Neural-network predictions for materials that may not exist (not calculations).

Sr₂GaSiP in P2₁/m, La_Sr by ML-HSE06 hybrid DFT (remark: further charges may be stable) -> transition level above valence band (+1/0) 0.40 eV
Be2SnS4 in I-4, Sn vacancy by ML-r2SCAN+rVV10 with HSE06 band edges (remark: further charges may be stable) -> transition level above valence band (+1/0) 1.27 eV
HgZn2Se3 in Cc, Gd on Zn's site by ML-DD-RSH-CAM (remark: further charges may be stable; 4f levels left out) -> transition level above valence band (+1/0) 1.83 eV
Ca₃VN₃ in Cmcm, Te_N by ML-r2SCAN with HSE06 band edges (remark: further charges may be stable) -> transition level above valence band (+1/0) 1.11 eV
HgZnGeS₄ in I4̄, Sᵢ by ML-HSE06 hybrid DFT (remark: further charges may be stable) -> transition level above valence band (+1/0) 0.82 eV
HfS2 in P-3m1, Nb on Hf's site by ML-HSE06 hybrid DFT (remark: further charges may be stable) -> transition level above valence band (+1/0) 0.97 eV
lutetium monosilicate in C2/c, Zr_Lu by ML-HSE06 hybrid DFT (remark: further charges may be stable) -> transition level above valence band (+1/0) 5.42 eV
La2Zr2O7 in C2/m, Nb on Zr's site by ML-r2SCAN with HSE06 band edges (remark: further charges may be stable) -> transition level above valence band (+1/0) 4.56 eV
CuTaO₃ in R3̄, Ru_Cu by ML-r2SCAN with HSE06 band edges (remark: further charges may be stable) -> transition level above valence band (+1/0) 1.25 eV
Sr₃CdSe₄ in P4̄m2, Se_Cd by ML-HSE06 hybrid DFT (remark: further charges may be stable) -> transition level above valence band (+1/0) 0.58 eV
Cu2InGaTe2Se2 in C2, Mg on Cu's site by ML-HSE06 hybrid DFT (remark: further charges may be stable) -> transition level above valence band (+1/0) 0.99 eV
BaCd₂P₂ in P3̄m1, Baᵢ by ML-HSE06 hybrid DFT (remark: further charges may be stable) -> transition level above valence band (+1/0) 1.42 eV
MgAl2SiAs4 in Pmn21, Ge on As's site by ML-r2SCAN with HSE06 band edges (remark: further charges may be stable) -> transition level above valence band (+1/0) 0.17 eV
Si₃O₃(PO₄)₂ in P1̄, F_O by ML-r2SCAN with HSE06 band edges (remark: further charges may be stable) -> transition level above valence band (+1/0) 4.66 eV
MgZnSe₂ in I4̄2d, Al_Mg by ML-r2SCAN+rVV10 with HSE06 band edges (remark: further charges may be stable) -> transition level above valence band (+1/0) 3.03 eV
Rb₂ZnSiSe₄ in I4̄, Zn_Rb by ML-HSE06 hybrid DFT (remark: further charges may be stable) -> transition level above valence band (+1/0) 1.91 eV